Surrogate-model predictions

According to ML-r2SCAN meta-GGA, hafnium interstitial migration in zinc-blende indium phosphide (charge state 0) has a migration barrier of 1.35 eV. At the ML-predicted r2SCAN meta-GGA level, vanadium migration by the interstitial mechanism in ZnTe (space group F-43m) (zinc-blende, charge +1) shows a migration barrier of 0.9 eV. At the estimated HSE06 hybrid DFT level, W migration by the vacancy mechanism in ZnSe (space group F-43m) (zinc-blende, on Zn's site, paired with a vacancy of Zn, charge -1) shows a migration barrier of 1.83 eV. At the ML-r2SCAN meta-GGA level, Ge migration by the interstitial mechanism in LaAlO3 (space group R-3c) (rhombohedral, charge 0) shows a migration barrier of 1.05 eV. At the ML-HSE06 hybrid DFT level, ruthenium interstitial migration in diamond-cubic germanium (charge state +2) shows a migration barrier of 1.01 eV. According to estimated HSE06 hybrid DFT, V$_{\mathrm{B}}$-mediated La$_{\mathrm{B}}$ diffusion in zinc-blende boron nitride (charge state -3) has a migration barrier of 3.88 eV. According to ML-r2SCAN meta-GGA, germanium interstitial migration in monoclinic zirconium dioxide (charge state +2) has a migration barrier of 2.87 eV. At the ML-estimated HSE06 hybrid DFT level, Ta migration by the vacancy mechanism in Si (space group Fd-3m) (diamond-cubic, on Si's site, paired with a vacancy of Si, charge 0) shows a migration barrier of 2.11 eV. At the ML-predicted r2SCAN meta-GGA level, tungsten interstitial migration in wurtzite gallium nitride (charge state +4) shows a migration barrier of 1.48 eV. According to ML-r2SCAN meta-GGA, gallium interstitial migration in orthorhombic yttrium fluoride (charge state +3) has a migration barrier of 1.63 eV. At the ML-estimated r2SCAN meta-GGA level, iodine interstitial migration in ordered crystalline IGZO (charge state +3) shows a migration barrier of 1.35 eV. At the ML-predicted r2SCAN meta-GGA level, manganese interstitial migration in bixbyite scandia (charge state +2) shows a migration barrier of 0.94 eV.